| Formula | Space group | Functional | Estimated energy band gap [eV] |
|---|---|---|---|
| tetragonal NiReO$_4$ | #109 | ML-r2SCAN+U | 0.17 |
| PtGeAsTe | Pca21 | ML-r2SCAN | 0.00 |
| triclinic BaCu(CO$_3$)$_2$ | #2 | ML-r2SCAN | 1.40 |
| triclinic Cd$_{16}$Zr$_{15}$WO$_{48}$ | #1 | ML-r2SCAN | 0.52 |
| RbFeH3 | P63/mmc | ML-r2SCAN | 0.74 |
| monoclinic Cu$_3$(PO$_4$)$_2$ | #14 | ML-r2SCAN | 1.25 |
| HfFe3Al2 | P-3m1 | ML-r2SCAN | 0.00 |
| rhombohedral CaCu$_3$TiGe$_3$O$_{12}$ | #148 | ML-r2SCAN+U | 2.40 |